Estimates, from a fitted model

# ML-estimated band gap [electron volts]; ML-estimated modulus of elasticity [GPa]
ZnCd3S2Cl4 is 3.3, 37
AgAl0.3In0.7Te2 is 1.3, 41
Gd6Ni(SnS7)2 is 1.8, 77
CsPrCdS3 is 3.1, 41
Rb6HgI8 is 3.7, 13
K$_{3}$GaSeS$_{2}$O$_{10}$ is 5.3, 45
Ca5In4Te4Se7 is 1.9, 40
ErHO$_{0.2}$S$_{0.8}$ is 2.6, 160
NaMgAlF$_{6}$ is 11.8, 100
SrZnSiS4 is 4.1, 60
Al$_{1.84}$Fe$_{0.16}$O$_{3}$ is 4.4, 320
Hg$_{0.85}$Cd$_{0.15}$S is 1.3, 41
RhBr$_{3}$ is 1.5, 35
Cs$_{2}$Sn$_{0.9}$In$_{0.1}$I$_{5.91}$ is 1.2, 13
Zn0.2Mg0.8WO4 is 4.1, 170
C$_{2}$GeH$_{6}$Se is 4.0, 12
Al$_{0.15}$In$_{0.85}$Ga$_{4}$Sb$_{5}$ is 0.63, 74
HoPSe$_{4}$ is 1.9, 41
K$_{2}$Pt$_{0.15}$Pd$_{0.85}$C$_{2}$ is 2.3, 40
Cs$_{2}$Sb$_{2}$O$_{6}$ is 4.1, 61
K$_{1.9}$Cs$_{0.1}$PtI$_{6}$ is 1.3, 16
Co$_{0.93}$Al$_{0.07}$O$_{2}$ is 1.0, 100
Cs$_{0.15}$Rb$_{0.85}$SbO$_{6}$ is 3.5, 40
LiAg$_{3}$TiSe$_{4}$ is 1.7, 32
Sn$_{3}$SbO$_{5}$F is 2.6, 62
YNbS$_{2}$O$_{8}$ is 3.5, 90
SmCsZn0.2Se3Cd0.8 (Cmcm) is 2.4, 37
La(InO2)3 is 3.2, 160
Li$_{6}$AlSe$_{4}$F is 4.0, 63
ZnAl$_{2}$Te$_{0.12}$Se$_{3.88}$ is 3.3, 66
PbAgAuGeS$_{4}$ is 1.8, 35
Ce$_{4}$S$_{7}$ is 1.5, 100